Machine-learning estimates, not calculations

surrogate r2SCAN+rVV10 predicts that Cu₃Au(111) on an orthorhombic perovskite-structured LaGaO₃(120) substrate (remark: this method failed a lab check: a work of adhesion's change between two substrates) has a reversible work per unit area to separate the interface into two free surfaces of 1.1 J/m2.
surrogate r2SCAN+rVV10 predicts that CoSi₂(110)/YFeO₃(100) (remark: this method failed a lab check: work of separation) has a work per unit area to separate the interface into two free surfaces of 2.21 J/m2.
surrogate r2SCAN+rVV10 predicts that Fm-3m Pd(100) on I4/mcm W2B(101) has a work per unit area to separate the interface into two free surfaces of 5.15 J/m2.
surrogate r2SCAN+rVV10 gives NiAl(110) on a β-YF3-structured YF₃(001) substrate (remark: this method failed a lab check: a work of adhesion's change between two substrates) a reversible work per unit area to separate the interface into two free surfaces of 0.64 J/m2.
surrogate r2SCAN+rVV10 gives SrZnF₄(001)/GaP(100) a work per unit area to separate the interface into two free surfaces of 1.08 J/m2.
surrogate r2SCAN+rVV10 predicts that NiSi₂(110)/Rb₃AuO(110) (remark: this method failed a lab check: work of separation) has a work per unit area to separate the interface into two free surfaces of 0.56 J/m2.
surrogate r2SCAN+rVV10 predicts that I-42d CuGaSe2(101) on I-42d CuInS2(101) has a work per unit area to separate the interface into two free surfaces of 1.11 J/m2.
surrogate r2SCAN+rVV10 gives Ti₂N(111)/MgF₂(100) (remark: this method failed a lab check: work of separation) a work per unit area to separate the interface into two free surfaces of 0.9 J/m2.